Machine-learning estimates, not calculations

formula  space group  system  functional  migration barrier [eV]
SiC  F-43m  Co migration by the interstitial mechanism, 3C, charge +3  ML-HSE06 hybrid DFT  3.55
Ni  No. 225  Ni-vacancy-assisted migration of Ni-site Ca, fcc  surrogate r2SCAN meta-GGA  1.48
B1 N1  No. 216  B-vacancy-assisted migration of B-site Li, zinc-blende, -5 charge state  surrogate r2SCAN meta-GGA  2.95
Hf1 O2  No. 14  As diffusing interstitially, monoclinic, +1 charge state  ML-estimated r2SCAN meta-GGA  2.76
Te1 Zn1  No. 216  Ga diffusing interstitially, zinc-blende, -1 charge state  surrogate HSE06 hybrid DFT  0.98
TiN  Fm-3m  Sc migration by the vacancy mechanism, rock-salt, on N's site, paired with a vacancy of N  estimated r2SCAN meta-GGA  3.56
In2 O3  No. 206  O-vacancy-assisted migration of O-site P, bixbyite, +1 charge state  ML-HSE06 hybrid DFT  2.17
HfZrO4  Pc  Bi migration by the interstitial mechanism, ordered ferroelectric, charge +5  ML-estimated r2SCAN meta-GGA  2.38
La2 O3  No. 164  La-vacancy-assisted migration of La-site Cd, hexagonal, -4 charge state  ML-HSE06 hybrid DFT  1.44
CdTe  F-43m  O migration by the vacancy mechanism, zinc-blende, on Te's site, paired with a vacancy of Te, charge +4  ML-r2SCAN meta-GGA  1.17
F1 O1 Y1  No. 166  Sn diffusing interstitially, rhombohedral, +4 charge state  ML-estimated r2SCAN meta-GGA  2.62
Al1 As1  No. 216  Co diffusing interstitially, zinc-blende, +1 charge state  surrogate r2SCAN meta-GGA  0.64